A fitted model's guesses for materials that may not exist:

- P42/n Nb3Si(110) on Pm-3m ScAl3(111): ML-r2SCAN+rVV10 (remark: this method failed a lab check) work of separation W_sep 3.46 J m⁻²
- Bi₂Se₃O₁₀ (110) (C2/c)/Bi₂SiO₅ (100) (Cmc2₁) stack: ML-r2SCAN+rVV10 with HSE06 band edges valence band offset of Bi₂Se₃O₁₀ with respect to Bi₂SiO₅ -0.26 eV
- Nb₄Ta₃Hf [#221]: ML-DFT-r2SCAN bulk modulus B 173 GPa
- HfPdGa [P-62m], Ga migration by the interstitial mechanism, path: the easiest: ML-r2SCAN on a learned potential's paths diffusion barrier 0.39 eV